Machine-learning estimates, not calculations

| Compound | Space group | Case | Functional | Remark | Result |
|---|---|---|---|---|---|
| 2H-tungsten(IV) selenide | - | pair made of Sr replacing W and Cl replacing Se (Sr_{W}–Cl_{Se}) | ML-HSE | shallow levels aren't counted | transition level ε(0/1+) measured from the VBM 0.18 eV |
| quartz (silicon(IV) oxide) | P3₂21 | pair made of P replacing O and Cu replacing Si (P_{O}–Cu_{Si}) | ML-predicted HSE | shallow levels aren't counted | transition level ε(2+/3+) measured from the VBM 1.23 eV |
| hexagonal gallium mononitride | - | pair made of Ta replacing Ga and B replacing Ga (Ta_{Ga}–B_{Ga}) | surrogate HSE | shallow levels aren't counted | transition level ε(1+/2+) measured from the VBM 2.51 eV |
| InGaZnO₄ (indium gallium zinc oxide) | P2/m | pair made of Li replacing Ga and Al replacing Ga (Li_{Ga}–Al_{Ga}), ordered alloy | surrogate HSE | shallow levels aren't counted | transition level ε(1-/0) measured from the VBM 0.76 eV |
| tetragonal SrTiO3 | I4/mcm | Ca on Ti's site next to interstitial N | ML-HSE | shallow levels aren't counted | transition level ε(0/1+) measured from the VBM 0.82 eV |
| monoclinic hafnium(IV) oxide | - | pair made of a Li interstitial and a Li interstitial (Liᵢ–Liᵢ) | ML-HSE | shallow levels aren't counted | transition level ε(0/2+) measured from the VBM 4.99 eV |
| 3C-gallium monophosphide | - | pair made of a Co interstitial and C replacing P (Coᵢ–C_{P}) | ML-HSE | shallow levels aren't counted | transition level ε(1-/0) measured from the VBM 2.18 eV |
| ZB gallium monoarsenide | - | pair made of a F interstitial and an As vacancy (Fᵢ–V_{As}) | ML-HSE | shallow levels aren't counted | transition level ε(0/2+) measured from the VBM 0.27 eV |